Calculated results with some random noise added

approximate HSE06 gives a nearest-neighbor pair of zirconium on the scandium site and magnesium replacing a scandium atom in bixbyite Sc2O3 a binding energy evaluated at the conduction band's bottom of -0.01 eV. approximate r2SCAN predicts that interstitial nickel diffusion in ZnTe [F-43m] (zinc-blende, charge +1, unpaired electrons: 1) (remark: By the program's test, r2SCAN's top is a crossing of two electronic states, and not a smooth saddle) has a diffusion barrier (in all three dimensions) of 0.2 eV. approximate HSE06 gives the N_C-P_C pair in 4H-SiC [P63mc] a charge-neutral pair binding energy of 0.27 eV. approximate HSE06 predicts that the 1NN complex of one Zr atom in place of a host Y atom with Al on the Y sublattice in cubic Y2O3 has a transition level for +2/+1 relative to the VBM of 0.77 eV. approximate HSE06 gives tungsten at an indium site beside substitutional gallium on the zinc sublattice in InGaZnO4 [P2/m] (an ordered alloy) a E_B (neutral) of -0.27 eV. approximate HSE06 predicts that substitutional O on the C site with P substituting for C as its nearest neighbour in diamond has a binding energy, neutral complex from neutral partners of 4.09 eV. approximate HSE06 gives N on O's site next to O on N's site in orthorhombic Si2N2O an association energy for N_O(0) + O_N(+1) → N_O–O_N(+1) of 0.17 eV. approximate HSE06 predicts that one Zn atom in place of a host Ga atom in the first coordination shell of In on the Ga sublattice in wurtzite GaN has a 0/-1 thermodynamic level below the CBM of 2.63 eV. approximate HSE06 gives the Al_Ga-Al_Ga pair in β-Ga2O3 a binding energy at E_F = mid-gap of -0.17 eV. approximate HSE06 gives one La atom in place of a host Zr atom as a nearest neighbour of La on the Zr sublattice in Hf0.5Zr0.5O2 in hafnia's polar orthorhombic form, with Hf and Zr in alternate (001) planes (remark: La_Zr–La_Zr(0) has rearranged away from the named sites; the host may rearrange around La_Zr–La_Zr(0)) a E_C − ε(0/-2) of 4.54 eV. approximate HSE06 predicts that C substituting for O as a nearest neighbour of the Si-on-Hf substitution in monoclinic HfO2 has a ε(+3/+2) above the valence band maximum of 2.75 eV. approximate HSE06 gives an extra, interstitial H atom in zinc-blende GaSb (remark: the host may rearrange around H_i(-1)) an energy of the +1/-1 transition above the valence band top of 0.62 eV. approximate HSE06 predicts that Al occupying one Si site paired with C at a site normally held by Si at nearest-neighbour distance in alpha-quartz SiO2 [P3221] has a binding energy (Fermi level at mid-gap) of 0.42 eV. approximate HSE06 predicts that a La atom occupying a Zr site next to P in place of one Si atom in zircon (ZrSiO4) has a binding energy (positive if they attract) (between neutral defects) of 5.85 eV. approximate HSE06 gives Mo at an In site next to an O_i interstitial in bixbyite In2O3 a binding energy (Fermi level at the conduction band's bottom) of 2.12 eV. approximate HSE06 gives the first-neighbour pair formed by the Ta-on-Sn substitution and the Sn monovacancy in rutile SnO2 (remark: Ta_Sn–v_Sn(+1) can rearrange into a lower defect; the host may rearrange around Ta_Sn–v_Sn(+1); the host may rearrange around Ta_Sn–v_Sn(0); Ta_Sn–v_Sn can rearrange into a lower defect) a thermodynamic +1/0 level above the valence band of 1.65 eV. approximate HSE06 predicts that Si at a B site beside C at a B site in h-BN [P63/mmc] has a binding energy for E_F pinned at the conduction band's bottom of -0.02 eV. approximate HSE06 gives Y substituting for Sn beside K substituting for Sn in tetragonal SnO a binding energy (Fermi level at mid-gap) of 0.02 eV. approximate r2SCAN predicts that the H interstitial carrying total charge -1 in ZnS (zinc-blende) has a rate-limiting migration barrier (in all three dimensions) of 0.59 eV. approximate HSE06 predicts that a Cl_O substitution paired with a Si_Al substitution in alpha-Al2O3 [R-3c] has a ε(+2/0) − E_V of 6.08 eV. approximate HSE06 predicts that one Ca atom in place of a host Al atom as a nearest neighbour of substitutional Mg on the Al site in wurtzite AlN has a pair binding energy at total charge -2 of -0.85 eV. approximate r2SCAN gives interstitial boron diffusion in Si3N4 [P63/m] (β-phase, charge -1) a rate-limiting migration barrier (along [0 0 1]) of 0.96 eV. approximate HSE06 predicts that a boron atom occupying a germanium site next to a vacancy on the germanium site in germanium has a binding energy (positive if they attract) (B_Ge(-1) + v_Ge(0) + h⁺ → B_Ge–v_Ge(0)) of 0.21 eV. approximate r2SCAN gives mobile interstitial Be in charge state +2 in La2O3 (hexagonal) (remark: The lowest form's or the saddle's largest moves, in the smaller cell and then in HSE06, add up to over 0.8 Å, so HSE06's value is less sure) a hopping barrier for long-range diffusion (within the (0 0 1) plane) of 1.06 eV.